# ML estimates (not calculations)

Ga on the Ge site in tetragonal ZnGa2GeN4 (I-42m, tetragonal) was studied in ML-HSE06 (remark: further charges may be stable), where its (0/−1) defect level above the top of the valence band equals 0.29 eV. Within an ML model of a dielectric-dependent hybrid + SOC, the junction between β-Al0.25In0.5Ga1.25O3 and β-Al0.5In0.5GaO3 on a (001) β-Ga2O3 substrate (remark: this method failed a lab check) is found to have a valence band discontinuity ΔEv (positive if higher in β-Al0.25In0.5Ga1.25O3) of -0.04 eV. the amorphous SiO2/HfO2 interface modified by an oxide layer of 75 at.% V and 25 at.% La on a cation basis was studied in ML-r2SCAN (remark: a learned potential made the glass; this method failed a lab check; the HfO2 is largely crystalline), where its change in threshold voltage equals -0.323 V. Within ML-r²SCAN+rVV10, Pm-3m ErMg(100) on I4/mmm SrO2(001) (remark: this method failed a lab check) is found to have a work of interfacial separation of 6.96 J/m2. Within ML-r²SCAN+rVV10, LiP15 (P-1) is found to have a mh of 1.61 m0. Within ML-r2SCAN, a neutral missing As atom in monoclinic In8As7P (C2/m, monoclinic) (As-rich regime) is found to have a formation enthalpy of 2.23 eV. Sr2MgBiSb (Cmc21) was studied in ML-r2SCAN, where its mh equals 0.44 m0. SiGe(001) covered by La2Ni3 was studied in ML-r²SCAN with HSE06 band edges (remark: this method failed a lab check), where its φBn equals 0.46 eV. tetragonal Ba2MnGe2OS6 (P-421m, tetragonal) (at T = 300 K) was studied in ML-r2SCAN, where its monoisotopic lattice thermal conductivity equals 1.82 W/(m·K). Sr2TiO4(001) with a W(110) overlayer was studied in ML-r²SCAN+rVV10 (remark: this method failed a lab check), where its work of separation (WoS) equals 1.38 J/m2. Within ML-r²SCAN+rVV10, the HfS2(0001)/Sb2Se3(100) interface (remark: this method failed a lab check) is found to have a work of interfacial separation of 0.21 J/m2. rhombohedral Sc2Ta6VC2N5 (R3m, rhombohedral) was studied in ML-r²SCAN+rVV10, where its bulk modulus K equals 290 GPa. Au solute in Cu at 400 K was studied in ML-r2SCAN, where its ΔG_seg at grain boundaries equals -0.34 eV. monoclinic potassium lithium cadmium hydride KLiCdH4 (P21/m, monoclinic) was studied in ML-r2SCAN, where its electron effective mass equals 0.72 m0. orthorhombic cobalt manganese oxide Co3MnO4 (Pmn21, orthorhombic) was studied in ML-r²SCAN+U (remark: without LO-TO splitting), where its top zone-centre optical mode equals 581 1/cm. A vanadium substitutional on Zn in monoclinic Zn2TeSe (Cm, monoclinic) was studied in ML-HSE06 (remark: further charges may be stable), where its (0/−1) defect level above the top of the valence band equals 2.26 eV. Within ML-r2SCAN, α-Ga2O3(0001) covered by Er3Si5 is found to have an areal energy density of the interface of -4.42 J/m2. 2L-WAg2S4 was studied in ML-r²SCAN+rVV10 (remark: this method failed a lab check), where its interlayer separation energy equals 0.235 J/m2. Within ML-RPBE, orthorhombic potassium copper hafnium telluride KCuHfTe3(021) (Cmcm, orthorhombic) is found to have a hydrogen adsorption energy calculated with the RPBE functional of 0.74 eV. the amorphous SiO2/HfO2 interface modified by an oxide layer of 75 at.% P and 25 at.% Rb on a cation basis was studied in ML-r2SCAN (remark: a learned potential made the glass; this method failed a lab check; the HfO2 is largely crystalline), where its change in threshold voltage equals -0.977 V. Within ML-r²SCAN+rVV10, monoclinic La2OF4(101) (P21/m, monoclinic) is found to have a valence band maximum below the vacuum level of 6.63 eV. A neutral missing O atom in monoclinic nickel manganese oxide Ni2MnO3 (C2/c, monoclinic) (O-rich regime) was studied in ML-r²SCAN+U, where its formation enthalpy equals 4.20 eV. Within ML-PBEsol, the (01-12) surface of BaZn3Sn3 (R-3m) is found to have a surface energy per unit area of 0.55 J/m2. Within ML-r2SCAN, Hf5In3As2 (Fm-3m) is found to have a shear modulus of 42.9 GPa.